Formula, Symmetry, System, Method, Remark, Result
Mn6 O13, C2/m, -, ML-r2SCAN meta-GGA, -, shear modulus 55 GPa
Al12 Ca3 Ga1 Ni3 Pd8 Zr9, R-3m, -, ML-r2SCAN meta-GGA, -, formation energy per atom -0.75 eV/atom
C3 Mo2 Y2, C2/m, -, ML-r2SCAN meta-GGA, -, predicted band gap E_g 0.00 eV
Ga1 Pt4 Sn3 Y2, P-4m2, -, ML-r2SCAN meta-GGA, -, predicted band gap E_g 0.00 eV
Ba1 La2 Se4, Pnma, -, ML-r2SCAN+rVV10, -, predicted band gap E_g 1.86 eV
LaC2/H-terminated diamond(100), -, -, ML-r2SCAN with HSE06 band edges, this method failed a lab check, n-type SBH 3.62 eV
a-Ge0.18Te0.56Se0.26, -, -, ML-r2SCAN with HSE06's shift, a learned potential made the glass; this method failed a lab check, predicted Tauc optical gap 0.83 eV
Al2 Cu1 La3 Se7 Sr1 Te2, P1, -, ML-r2SCAN+rVV10, -, effective hole mass 0.95 m_e
"K3As(0001) deposited on LiH(100), lattice match 2", -, -, ML-r2SCAN+rVV10, this method failed a lab check, W_sep 0.16 J m-2
Sr2AlSbO6, Fm-3m, -, ML-r2SCAN meta-GGA, -, predicted band gap E_g 3.14 eV
Sc8Ti9AlW36, R-3m, (12-32) surface, ML-r2SCAN meta-GGA, -, surface energy γ 2.96 J m-2
"interface of Si0.09375Ge0.90625 with Si0.46875Ge0.53125, coherently strained to (110)-oriented Si0.84375Ge0.15625", -, -, ML-HSE06 + spin-orbit coupling, this method failed a lab check, valence band lineup (first layer measured from the second layer) 0.41 eV
a-Ga0.48Sn0.11Te0.41, -, -, ML-r2SCAN+rVV10, a learned potential made the glass, elastic modulus 42.2 GPa
Sm2ZrS5, Pnma, -, ML-r2SCAN meta-GGA, -, CBM effective mass 0.77 m_e
SrAu2F8, I422, -, ML-r2SCAN meta-GGA, -, electronic contribution to the dielectric constant 2.44
PbTi/a-Al2O3 interface, -, -, ML-r2SCAN meta-GGA, a learned potential made the glass, unrelaxed work of adhesion 0.57 J m-2